Learned estimates of DFT results for possibly hypothetical materials:

formula; symmetry; functional; remark; result
H21NO17; P-1; ML-r2SCAN+rVV10; -; hole effective mass mh* 35 m0
F-43m ZnTe(100) on Ima2 Sr2In2O5(100); -; ML-r2SCAN+rVV10 with HSE06 band edges; -; valence band step from Sr2In2O5 to ZnTe 0.7 eV
Mg2Pt2Sc; Pmmn; ML-r²SCAN; -; free-carrier plasma frequency 4.6 eV
film of rhombohedral Sb2Te2Se (0001) on A15 Nb3Au (111); -; ML-r2SCAN+rVV10; this method failed a lab check; work of separation per unit area 2.4 J m⁻²
CoF8FeMo; Fmm2; ML-r2SCAN+U, with HSE06's ε∞; -; static k value 6.5
amorphous Al36Si29Ta25Y10 oxide; -; ML-r²SCAN; a learned potential made the glass; formation energy E_f -3.1 eV/atom
Ca3HfO5; P-1; ML-r²SCAN; -; bulk modulus B0 119 GPa
F6InY; Fm-3m; ML-r²SCAN; -; hole effective mass mh* 4 m0
crystalline Ta3TiN4 in contact with a-ZrO2, interfacial oxygen 4.5 nm⁻²; -; ML-r²SCAN; "a learned potential made the glass; this method failed a lab check"; effective workfunction Φ_eff 4.4 eV
1L-MoSSe (Se side down) contacted by ZrSiS; -; ML-r2SCAN+rVV10; -; Wad (unrelaxed) 0.3 J m⁻²
YLuO3/SrHfO3 interface, (001) orientation, at the in-plane lattice constant of YLuO3; -; an ML model of a dielectric-dependent hybrid+SOC; this method failed a lab check; valence band step from SrHfO3 to YLuO3 1.0 eV
stack of two Sr3Fe2O5Br2 monolayers; -; ML-r2SCAN+rVV10; this method failed a lab check; separation energy per unit area 0.32 J m⁻²
Ba3CaRuO6; R-3c; ML-PBEsol+U; -; static k value 17
monolayer BiOI on Sn(101); -; ML-r2SCAN+rVV10; -; Wad (unrelaxed) 0.3 J m⁻²
(011) Ge2S6Si surface; Fdd2; ML-r2SCAN+rVV10; -; surface energy γ 0.5 J m⁻²
Al2Ba2Pt3; R-3m; ML-r²SCAN; -; bulk modulus B0 59 GPa